{"formula": "c-BN(110)/GaAs(110) stack", "xc": "ML-r2SCAN+rVV10", "remark": "this method failed a lab check", "W_sep [J m-2]": 0.30}
{"formula": "BaSe(100)/Sb2Se3(100) stack", "xc": "ML-r2SCAN+rVV10", "remark": "this method failed a lab check", "W_sep [J m-2]": 0.31}